A fitted model's guesses for known or invented materials (not first-principles results).

Compound  Space group  Method  Remark  Result
MgZnBe2Te4  Pc, #7  ML-r2SCAN meta-GGA  -  optical dielectric constant calculated with r2SCAN 6.59
bilayer ZnPb2O2Br2  -  ML-r2SCAN+rVV10  this method failed a lab check  interlayer separation energy 0.312 J/m^2
(150) LaZr surface  Cmcm, #63  ML-r2SCAN meta-GGA  -  electron work function 2.99 eV
(001) EuRhAsF surface  P4/nmm, #129  ML-r2SCAN meta-GGA  -  electron work function 2.63 eV